Estimates, from a fitted model

One useful number: Ba4V4Sb2S5O28 has an ML-estimated thermal conductivity of 2.02 W m⁻¹ K⁻¹.

One useful number: Rb2KYF6 has an ML-estimated thermal conductivity of 1.11 W m⁻¹ K⁻¹.

One useful number: PNSb has an ML-estimated thermal conductivity of 14.1 W m⁻¹ K⁻¹.

One useful number: Tl9YSe6 has an ML-estimated thermal conductivity of 0.404 W m⁻¹ K⁻¹.

One useful number: CuCr1.5Sn0.5S4 has an ML-estimated thermal conductivity of 1.13 W m⁻¹ K⁻¹.

One useful number: Rb2Re2Se5 has an ML-estimated thermal conductivity of 0.73 W m⁻¹ K⁻¹.